Compound; Method; Remark; Interface separation energy [J/m^2]
strontium oxide (110)/bismuth (0001) interface; ML-r2SCAN+rVV10; this method failed a lab check; 0.73
4H-structured silicon carbide (10−10)/beryllium (0001) interface; ML-r2SCAN+rVV10; this method failed a lab check; 2.89
Al-terminated Ti2AlN (0001)/iridium (001) interface; ML-r2SCAN+rVV10; this method failed a lab check; 5.62
Pd(111) on TaN-ended Ta2N(10−11) (ε-Fe2N structure); ML-r2SCAN+rVV10; this method failed a lab check; 3.52
gallium phosphate (01−12)/gold (001) interface; ML-r2SCAN+rVV10; this method failed a lab check; 0.59
Pb-terminated lead titanate (100)/hafnium (0001) interface; ML-r2SCAN+rVV10; this method failed a lab check; 1.73
strontium molybdate (112)/bismuth (0001) interface; ML-r2SCAN+rVV10; this method failed a lab check; 0.33
Fe(110) on HfO2(110) (polar orthorhombic hafnia structure); ML-r2SCAN+rVV10; this method failed a lab check; 2.01
zirconium carbide (001)/palladium (111) interface; ML-r2SCAN+rVV10; this method failed a lab check; 3.24
Fe(110) on Mg-ended MgB2(0001) (aluminium diboride structure); ML-r2SCAN+rVV10; this method failed a lab check; 3.18
AgMg(110) on B-ended TiB2(0001) (aluminium diboride structure); ML-r2SCAN+rVV10; this method failed a lab check; 3.26
Ti-terminated Ti2AlN (0001)/scandium trialuminide (111) interface; ML-r2SCAN+rVV10; this method failed a lab check; 3.88
Si-terminated trivanadium silicide (111)/ruthenium (0001) interface; ML-r2SCAN+rVV10; this method failed a lab check; 4.72
dititanium nitride (111)/nickel (111) interface; ML-r2SCAN+rVV10; this method failed a lab check; 3.71
CuZn(110) on TaB(101) (CrB structure); ML-r2SCAN+rVV10; this method failed a lab check; 3.35
C54-structured titanium disilicide (010)/nickel monoaluminide (110) interface; ML-r2SCAN+rVV10; this method failed a lab check; 2.87
PtCoO2 (01−12)/chromium (110) interface; ML-r2SCAN+rVV10; this method failed a lab check; 3.60
lanthanum phosphate (010)/indium (101) interface; ML-r2SCAN+rVV10; this method failed a lab check; 0.38
nickel monosilicide (011)/cobalt aluminide (110) interface; ML-r2SCAN+rVV10; this method failed a lab check; 3.26
Ni(111) on B-ended ScB2(0001) (aluminium diboride structure); ML-r2SCAN+rVV10; this method failed a lab check; 5.45
barium tungstate (001)/chromium (110) interface; ML-r2SCAN+rVV10; this method failed a lab check; 1.29
molybdenum monoboride (110)/rhodium (001) interface; ML-r2SCAN+rVV10; this method failed a lab check; 4.83
Ti-terminated titanium silicon carbide (0001)/osmium (0001) interface; ML-r2SCAN+rVV10; this method failed a lab check; 5.93
Cu(111) on HfSiO4(101) (zircon structure); ML-r2SCAN+rVV10; this method failed a lab check; 1.09
molybdenum diboride (10−14)/tungsten (110) interface; ML-r2SCAN+rVV10; this method failed a lab check; 4.76
Ir(111) on YB6(111) (calcium hexaboride structure); ML-r2SCAN+rVV10; this method failed a lab check; 3.29
Si-terminated lanthanum oxyorthosilicate (010)/cobalt aluminide (110) interface; ML-r2SCAN+rVV10; this method failed a lab check; 0.97
calcium zirconate (001)/CuZn (110) interface; ML-r2SCAN+rVV10; this method failed a lab check; 1.04
tungsten trioxide (001)/antimony (0001) interface; ML-r2SCAN+rVV10; this method failed a lab check; 0.39
N-terminated tungsten carbide-structured tantalum nitride (0001)/rhodium (111) interface; ML-r2SCAN+rVV10; this method failed a lab check; 3.37
scandium disilicate (110)/cadmium (0001) interface; ML-r2SCAN+rVV10; this method failed a lab check; 0.43
Si-terminated ruthenium monosilicide (111)/silver (001) interface; ML-r2SCAN+rVV10; this method failed a lab check; 2.21